Surrogate-model predictions

1. zinc-blende aluminum arsenide (F$\bar{4}$3m), Na$_\text{Al}$-Zn$_\text{Al}$ pair: ML-HSE06 binding energy (energy cost of separating the pair) for Na$_\text{Al}^{-1}$ + Zn$_\text{Al}^{-1}$ -> (Na$_\text{Al}$-Zn$_\text{Al}$)$^{-2}$ -0.18 eV
2. monoclinic gallium oxide, Ag$_\text{Ga}$-S$_\text{O}$ pair: ML-predicted HSE06 binding energy (energy cost of separating the pair) for Ag$_\text{Ga}^{-2}$ + S$_\text{O}^{0}$ -> (Ag$_\text{Ga}$-S$_\text{O}$)$^{-2}$ 0.44 eV